Surrogate-model predictions for real and hypothetical materials:

Calculations on the (10-13) surface of AlP (P63mc) with ML-DFT-r2SCAN yield an ionization energy of 5.81 eV.

With ML-r²SCAN+rVV10, we obtain for the (110) surface of Tl2TiO3 (Cmcm) an ionization energy of 5.21 eV.

With ML-DFT-r2SCAN, we obtain for SrCeS₂O₂(103) (P4/mnc, No. 128) an ionization energy of 4.58 eV.

Calculations on SnAs₂Te₄(101̄1) (R3̄m, No. 166) with ML-r²SCAN+rVV10 yield an ionization energy of 4.85 eV.

Calculations on Be₄Cd₂Ag₃B₃S₁₂(210) (I222, No. 23) with ML-r²SCAN+rVV10 yield an ionization energy of 5.95 eV.

Calculations on CsTaMoO₆(121) (Imma, No. 74) with ML-DFT-r2SCAN yield an ionization energy of 6.15 eV.

With ML-DFT-r2SCAN, we obtain for Be₂GeSiN₄(120) (Pmn2₁, No. 31) an ionization energy of 5.99 eV.

With ML-r²SCAN+rVV10, we obtain for the (11-21) surface of BaZnMo2O8 (P-3m1) an ionization energy of 7.51 eV.